Output of a DFT surrogate for materials that may not exist (not simulated directly)

At the ML-r²SCAN+U level, monoclinic Bi₂FeTa₃O₁₂ (Pc, #7) (remark: without LO-TO splitting) shows a top optical phonon of 903 cm-1.
According to ML-r2SCAN meta-GGA, tetragonal MgAl₂GeN₄ (I4̄2m, #121) (remark: without LO-TO splitting) has a top optical phonon of 757 cm-1.
According to ML-r2SCAN meta-GGA, C21H16NOP (P-1) (remark: without LO-TO splitting) has a top optical phonon of 3219 cm-1.
At the ML-r²SCANh level, monoclinic MgGa₄O₇ (C2/c, #15) (remark: without LO-TO splitting) shows a top optical phonon of 831 cm-1.
According to ML-r²SCAN+U, triclinic Mn₂Ni₇Sn₂F₂₂ (P1, #1) (remark: without LO-TO splitting) has a top optical phonon of 527 cm-1.
At the ML-HSE06 hybrid DFT level, ZnCd4Ga2S8 (P-3) (remark: without LO-TO splitting) shows a top optical phonon of 381 cm-1.
According to ML-r²SCAN+rVV10, tetragonal K₂HgCl₄ (P4/n, #85) (remark: without LO-TO splitting) has a top optical phonon of 274 cm-1.
According to ML-r²SCAN+U, monoclinic FeSO₄·H₂O (C2/c, #15) (remark: without LO-TO splitting) has a top optical phonon of 3451 cm-1.
According to ML-r2SCAN meta-GGA, orthorhombic Y₂RhSe (Cmcm, #63) (remark: without LO-TO splitting) has a top optical phonon of 216 cm-1.
According to ML-r2SCAN meta-GGA, Fe3Ni4 (Immm) (remark: without LO-TO splitting) has a top optical phonon of 289 cm-1.
According to ML-r2SCAN meta-GGA, trigonal Rb₂PtN₂ (P3̄m1, #164) (remark: without LO-TO splitting) has a top optical phonon of 1439 cm-1.
According to ML-r²SCAN+U, trigonal TiMo₂F₉ (P321, #150) (remark: without LO-TO splitting) has a top optical phonon of 626 cm-1.
At the ML-r2SCAN meta-GGA level, CaTh4(AsO4)6 (P1) (remark: without LO-TO splitting) shows a top optical phonon of 932 cm-1.
At the ML-r²SCAN+U level, monoclinic C₉H₁₁MnN₉O₂ (C2/c, #15) (remark: without LO-TO splitting) shows a top optical phonon of 3316 cm-1.
At the ML-r2SCAN meta-GGA level, orthorhombic MnCrFe₂P₂ (Pmm2, #25) (remark: without LO-TO splitting) shows a top optical phonon of 421 cm-1.
According to ML-r²SCAN+rVV10, trigonal K₈FeSb₇S₁₆ (P321, #150) (remark: without LO-TO splitting) has a top optical phonon of 363 cm-1.